Machine-learning estimates, not calculations

formula  functional  remark  work of separation W_sep [J/m^2]
Ba(110) on TiAl-ended Ti3AlN(001) (antiperovskite structure)  estimated r²SCAN+rVV10  this method has passed no lab check, and failed one on pairs that react  1.43
trigonal GeO2(10-11) covered by orthorhombic InI(010)  estimated r²SCAN+rVV10  -  0.82
α-GaF3(01-12) covered by rhombohedral Ga2O3(10-11)  estimated r²SCAN+rVV10  -  1.16
tetragonal Sr4P2O(001) covered by monoclinic ScTaO4(11-1)  estimated r²SCAN+rVV10  -  0.93
CoO-terminated PtCoO2(01−11) (delafossite structure)–Mg(0001) interface  estimated r²SCAN+rVV10  this method has passed no lab check, and failed one on pairs that react  2.48
tetragonal MoSi2(110) covered by AlB2-type ThNi2(10-10)  estimated r²SCAN+rVV10  -  4.18
Pnma PdSi(101) on I-42d AgGaSe2(101)  estimated r²SCAN+rVV10  this method failed a lab check: work of separation  1.13
cubic NaBr(110) covered by orthorhombic Y3Ge5(001)  estimated r²SCAN+rVV10  this method failed a lab check: work of separation  0.31